Estimates, from a fitted model

# ML-estimated lattice parameter a [angstroms]; ML-estimated mean atomic volume [Å^3]; ML-estimated melting temperature T_m [K]
KMgEuO₃ (P2₁3): 5.673 15.02 1778
Sr3TiCoO6 (R-3c): 8.42 13.23 1890
La₄Si₂Te₃O₇ (I4₁/amd): 7.44 18.55 1924
Fe0.98Co0.02Pt3 (Pm-3m): 3.939 14.38 1684
K₂Co₁₂Si₇ (P6₃/m): 7.63 13.25 1517
Ce₂SeO₂ (P3̄m1): 4.020 19.86 2355
ScCd₂Ga (Fm3̄m): 6.95 19.66 1138
CsZn4N3 (P4/mmm): 3.988 15.43 1213
Ce₈CoGa₃ (P6₃mc): 9.79 27.3 974
Sr₂B₈Ni₇ (P4₂/m): 6.008 10.87 1687
Hf2Ba (I4/mmm): 4.356 31.7 1541
ErAu3Ir7 (R-3c): 7.06 15.83 2010
SrCo₀.₉Ni₁.₁As₂ (I4/mmm): 4.037 18.40 1310
Sn₀.₉Ga₀.₁ (Fm3̄m): 8.33 26.4 462
Ni₂.₇₇Fe₀.₂₃Co₀.₀₁Ge₀.₉₇S₀.₀₂ (Pm3̄m): 4.306 11.57 1345
K2EuAgF6 (Fm-3m): 8.82 17.53 1113
Mo₄.₂₇Re₀.₇₃Si₃ (I4/mcm): 9.39 14.08 2291
Ti₂Al₀.₄Cu₀.₆N (P6₃/mmc): 3.317 12.53 1954
F₆GaKMg (Fd3̄m): 8.59 13.53 1259
CsZnGaH6 (Fd-3m): 10.33 15.48 513
La₃Ir₄C (I4/mcm): 7.95 19.36 1889
Cs₃CrS₆ (P6₃22): 9.80 31.9 915
Cd₀.₉₉₃Er₀.₀₀₇F₂.₀₀₇ (Fm3̄m): 5.470 13.06 1357
CrNiMoPt (Fm3̄m): 3.755 13.38 1766